# ML estimates for possibly hypothetical materials (not calculations)

Calculations on a tetragonal TiAl(101) contact on cubic ErAuSn(110) with ML-r²SCAN+rVV10 with HSE06 band edges (remark: this method failed a lab check; 4f levels left out) yield an n-SBH of 0.11 eV.
Calculations on a cubic NbN(100) contact on hexagonal MoSe2(0001) with ML-r²SCAN+rVV10 with HSE06 band edges (remark: this method failed a lab check) yield an n-SBH of 0.32 eV.
Calculations on P-3m1 Ni2In3(0001) on P42/mnm GeO2(100) with ML-r²SCAN+rVV10 with HSE06 band edges (remark: this method failed a lab check) yield an n-SBH of -0.14 eV.
Calculations on I4/mcm Ir3Si(101) on Fddd RuAl2(101) with ML-r²SCAN+rVV10 with HSE06 band edges (remark: this method failed a lab check) yield an n-SBH of 0.80 eV.
Calculations on a hexagonal Ti2AlC(0001) contact on monoclinic MgMoO4(010) with ML-r²SCAN+rVV10 with HSE06 band edges (remark: this method failed a lab check) yield an n-SBH of 0.83 eV.
With ML-r²SCAN+rVV10 with HSE06 band edges, we obtain for a tetragonal ZrH2(101) contact on tetragonal La2O2Te(103) (remark: this method failed a lab check) an n-SBH of 0.98 eV.
With ML-r²SCAN+rVV10 with HSE06 band edges, we obtain for an orthorhombic V2C(010) contact on orthorhombic Ca3SiO(001) (remark: this method failed a lab check) an n-SBH of 0.65 eV.
With ML-r²SCAN+rVV10 with HSE06 band edges, we obtain for a cubic TiC(100) contact on tetragonal BaTiO3(110) (remark: this method failed a lab check) an n-SBH of 0.12 eV.
With ML-r²SCAN+rVV10 with HSE06 band edges, we obtain for a bcc Mo(111) contact on tetragonal InGaSb2(100) [zincblende (110)] (remark: this method failed a lab check) an n-SBH of -0.04 eV.
With ML-r²SCAN+rVV10 with HSE06 band edges, we obtain for a cubic ZrB12(110) contact on tetragonal CuAlS2(101) (remark: this method failed a lab check) an n-SBH of 1.71 eV.
Calculations on a trigonal Ti2O(0001) contact on tetragonal TlInTe2(211) with ML-r²SCAN+rVV10 with HSE06 band edges (remark: this method failed a lab check) yield an n-SBH of 0.04 eV.
Calculations on an orthorhombic SrSn(111) contact on cubic BAs(111)B with ML-r²SCAN+rVV10 with HSE06 band edges (remark: this method failed a lab check) yield an n-SBH of 1.43 eV.